* Ca(111)/Si₂N₂O(110) interface: ML-r²SCAN+rVV10 (remark: this method failed a lab check) separation work 2.34 J m⁻²
* Au(111)/Li₂SiO₃(100) interface: ML-r²SCAN+rVV10 (remark: this method failed a lab check) separation work 0.47 J m⁻²
* W(110)/LaInO₃(010) interface: ML-r²SCAN+rVV10 (remark: this method failed a lab check) separation work 3.07 J m⁻²
* Ni(111)/Ta-terminated Ta₂N(0001) interface: ML-r²SCAN+rVV10 (remark: this method failed a lab check) separation work 5.75 J m⁻²
* In(101)/Ti-terminated PbTiO₃(100) interface: ML-r²SCAN+rVV10 (remark: this method failed a lab check) separation work 0.69 J m⁻²
* NiAl(110)/rutile-structured SiO₂(100) interface: ML-r²SCAN+rVV10 (remark: this method failed a lab check) separation work 0.26 J m⁻²
* CuAu(101)/SrO(001) interface: ML-r²SCAN+rVV10 (remark: this method failed a lab check) separation work 0.89 J m⁻²
* CuAu(101)/Pt₂Si(100) interface: ML-r²SCAN+rVV10 (remark: this method failed a lab check) separation work 2.72 J m⁻²
* Ni(001)/Ti-terminated Ti₂AlC(0001) interface: ML-r²SCAN+rVV10 (remark: this method failed a lab check) separation work 5.63 J m⁻²
* Na(110)/AlPO₄(10−12) interface: ML-r²SCAN+rVV10 (remark: this method failed a lab check) separation work 0.53 J m⁻²
* Cr(110)/ReB₂(10−10) interface: ML-r²SCAN+rVV10 (remark: this method failed a lab check) separation work 5.07 J m⁻²
* CuPd(110)/ZrO2-terminated BaZrO₃(001) interface: ML-r²SCAN+rVV10 (remark: this method failed a lab check) separation work 1.33 J m⁻²
* Rh(111) on BaO(001) (rock salt structure): ML-r²SCAN+rVV10 (remark: this method failed a lab check) separation work 1.07 J m⁻²
* Al3Sc(111) on MgAl2O4(001) (spinel structure): ML-r²SCAN+rVV10 (remark: this method failed a lab check) separation work 0.65 J m⁻²
* Bi(0001) on LiTaO3(10−10) (lithium niobate structure): ML-r²SCAN+rVV10 (remark: this method failed a lab check) separation work 0.30 J m⁻²
* Cu₃Au(111)/B-terminated VB₂(0001) interface: ML-r²SCAN+rVV10 (remark: this method failed a lab check) separation work 3.11 J m⁻²
* Pt(001)/N-terminated Ta₂N(−12−11) interface: ML-r²SCAN+rVV10 (remark: this method failed a lab check) separation work 4.56 J m⁻²
* Cu(111)/tetragonal zirconia-structured ZrO₂(001) interface: ML-r²SCAN+rVV10 (remark: this method failed a lab check) separation work 0.88 J m⁻²
* Au(001)/SrVO₃(110) interface: ML-r²SCAN+rVV10 (remark: this method failed a lab check) separation work 0.83 J m⁻²
* Ta(110)/HfC(001) interface: ML-r²SCAN+rVV10 (remark: this method failed a lab check) separation work 3.47 J m⁻²
* Fe(110) on Al-ended Nb2AlC(0001) (211 MAX structure): ML-r²SCAN+rVV10 (remark: this method failed a lab check) separation work 4.08 J m⁻²
* CuZn(110)/PdSi(111) interface: ML-r²SCAN+rVV10 (remark: this method failed a lab check) separation work 2.56 J m⁻²
* CuZn(110)/Si₂N₂O(010) interface: ML-r²SCAN+rVV10 (remark: this method failed a lab check) separation work 1.70 J m⁻²
* Ce(001)/IrO₂(101) interface: ML-r²SCAN+rVV10 (remark: this method failed a lab check) separation work 5.30 J m⁻²
* Al₃Sc(111)/LaAlO₃(11−20) interface: ML-r²SCAN+rVV10 (remark: this method failed a lab check) separation work 1.28 J m⁻²
* Mo(110)/LaGaO₃(010) interface: ML-r²SCAN+rVV10 (remark: this method failed a lab check) separation work 2.96 J m⁻²
* Cu3Au(111) on Ti-ended Ti3SiC2(0001) (312 MAX structure): ML-r²SCAN+rVV10 (remark: this method failed a lab check) separation work 4.11 J m⁻²
* Pd(001) on NbSi2(11−21) (C40 structure): ML-r²SCAN+rVV10 (remark: this method failed a lab check) separation work 4.56 J m⁻²
* Rh(001) on ReB2(11−20) (rhenium diboride structure): ML-r²SCAN+rVV10 (remark: this method failed a lab check) separation work 5.65 J m⁻²
* Sr(111)/Sr₂TiO₄(001) interface: ML-r²SCAN+rVV10 (remark: this method failed a lab check) separation work 0.95 J m⁻²
* Cu(001)/PbO(001) interface: ML-r²SCAN+rVV10 (remark: this method failed a lab check) separation work 0.74 J m⁻²
* Mo(110) on Bi2O3(−101) (bismite structure): ML-r²SCAN+rVV10 (remark: this method failed a lab check) separation work 2.07 J m⁻²